ordered Hg₀.₂Zn₀.₈SiP₂ (No. 82) / ML-r²SCANh (remark: without LO-TO splitting) / highest phonon wavenumber at q = 0 (without LO–TO splitting) 502 1/cm
La (001)–Sc-ended ScB₂ (0001) (aluminium diboride type) interface / ML-r²SCAN+rVV10 (remark: this method failed a lab check) / interfacial work of separation 2.0 J/m^2